| Compound | Symmetry | System | Theory | Result |
|---|---|---|---|---|
| Zr5O9 | P-1 | (001) slab | ML-r2SCAN | surface energy 1.20 J/m2 |
| LiCl(100)/RbBr(110) | - | - | ML-r2SCAN+rVV10 with HSE06 band edges | valence offset (film less substrate) -0.90 eV |